Estimates from a network trained on simulations for known or invented materials (not simulated directly):

[ML-r2SCAN0] Cs2F20Ho3Rb6Y (P-1): electronic permittivity = 1.99
[ML-r2SCAN+rVV10 with HSE06 band edges] ZrSi2(010) (Cmcm)/BaZrO3(100) (Pm-3m) interface (remark: this method failed a lab check): electron barrier = 0.85 eV
[ML-r²SCAN] Cr2RhS4 (P-3m1): bulk modulus = 57 GPa
[ML-r2SCAN+rVV10] CdMn3Po4 (I-42m), neutral polonium vacancy, polonium chemical potential at its upper limit: defect formation energy = 2.58 eV